Estimates for ideal, clean interfaces

With ML-estimated r²SCAN+rVV10, we obtain for a Pt3Si(11-1)/LiH(100) junction (remark: this method failed a lab check: work of separation) a work of separation of 1.56 J/m².
Calculations on a MgGeP2(110)/LaSeF(10-12) junction with ML-estimated r²SCAN+rVV10 yield a work of separation of 1.02 J/m².
Calculations on a CoAl2O4(100)/BaSnO3(100) junction with ML-estimated r²SCAN+rVV10 yield a work of separation of 2.18 J/m².
Calculations on Fm-3m Rb2Te(110) on Cmc21 Rb2S3(100) with ML-estimated r²SCAN+rVV10 yield a work of separation of 0.33 J/m².
Calculations on Pa-3 PtP2(100) on Pm-3m KTaO3(100) with ML-estimated r²SCAN+rVV10 yield a work of separation of 0.49 J/m².
With ML-estimated r²SCAN+rVV10, we obtain for a Cu2SnTe3(101)/Rh(111) junction a work of separation of 2.42 J/m².
Calculations on a MnPt(101)/Ru5Si3(010) junction with ML-estimated r²SCAN+rVV10 yield a work of separation of 3.59 J/m².
Calculations on a ZrTe3(10-1)/Co2MnGe(110) junction with ML-estimated r²SCAN+rVV10 yield a work of separation of 1.72 J/m².
With ML-estimated r²SCAN+rVV10, we obtain for the lithium niobate-type LiTaO3(10−10)–In(101) interface (remark: this method failed a lab check: a work of adhesion's change between two substrates) a work of separation of 0.44 J/m².
Calculations on a HfSi2(010)/LaMg3(110) junction with ML-estimated r²SCAN+rVV10 yield a work of separation of 2.46 J/m².
With ML-estimated r²SCAN+rVV10, we obtain for a Ga4GeO8(001)/PdF4(110) junction a work of separation of 0.93 J/m².
Calculations on a ScAl3(110)/CaZrO3(001) junction with ML-estimated r²SCAN+rVV10 (remark: this method failed a lab check: work of separation) yield a work of separation of 1.89 J/m².
Calculations on the shcherbinaite-type V2O5(001)–Ba(110) interface with ML-estimated r²SCAN+rVV10 (remark: this method failed a lab check: a work of adhesion's change between two substrates) yield a work of separation of 2.81 J/m².
With ML-estimated r²SCAN+rVV10, we obtain for a LaBi(100)/BaNiO3(11-20) junction (remark: this method failed a lab check: work of separation) a work of separation of 1.61 J/m².
Calculations on a MoB2(10-14)/Mg2Sn(111) junction with ML-estimated r²SCAN+rVV10 (remark: this method failed a lab check: work of separation) yield a work of separation of 1.55 J/m².
Calculations on a NiAs(10-10)/Ag2BaSnSe4(001) junction with ML-estimated r²SCAN+rVV10 (remark: this method failed a lab check: work of separation) yield a work of separation of 0.46 J/m².